Output of a DFT surrogate for real and hypothetical materials:

With ML-r²SCAN+U, we obtain for tetragonal Ni3Mg7Rb12Ge4O24 (P-4m2, #115) an average electron effective mass of 2.51 m_0.
Calculations on monoclinic Bi3O2F5 (P2/c, #13) with ML-r²SCAN+rVV10 yield an average electron effective mass of 0.94 m_0.